Estimated by a model fitted to DFT

At the surrogate r2SCAN+rVV10 level, a Ni3Si(110)/V3B2(110) junction shows an interfacial work of separation of 5.88 J/m².

According to surrogate r2SCAN+rVV10, a Cr(110)/InP(110) junction (remark: this method failed a lab check: work of separation) has an interfacial work of separation of 2.47 J/m².

At the surrogate r2SCAN+rVV10 level, a ZrW2(110)/GaSb(110) junction (remark: this method failed a lab check: work of separation) shows an interfacial work of separation of 2.93 J/m².

According to surrogate r2SCAN+rVV10, a Th(111)/RbHoO2(0001) junction (remark: this method failed a lab check: work of separation) has an interfacial work of separation of 0.25 J/m².

At the surrogate r2SCAN+rVV10 level, a fcc Co(110)/ZrSe3(001) junction (remark: this method failed a lab check: work of separation) shows an interfacial work of separation of 1.77 J/m².

According to surrogate r2SCAN+rVV10, a Bi2GeO5(100)/Cu3TaS4(100) junction has an interfacial work of separation of 0.64 J/m².

At the surrogate r2SCAN+rVV10 level, a Cu2CdSnTe4(001)/Ba5Sb4(201) junction shows an interfacial work of separation of 0.96 J/m².

According to surrogate r2SCAN+rVV10, a CoAl(100)/Pd(111) junction has an interfacial work of separation of 4.77 J/m².

According to surrogate r2SCAN+rVV10, I41md NbP(001) on Pm-3m YPd3(110) has an interfacial work of separation of 3.86 J/m².

According to surrogate r2SCAN+rVV10, a Sn(110)/ZrTe5(010) junction has an interfacial work of separation of 0.36 J/m².

At the surrogate r2SCAN+rVV10 level, a HfMo2(100)/TiAl3(101) junction shows an interfacial work of separation of 4.18 J/m².

According to surrogate r2SCAN+rVV10, F-43m CdS(110) on I-42d CuAlTe2(110) has an interfacial work of separation of 1.13 J/m².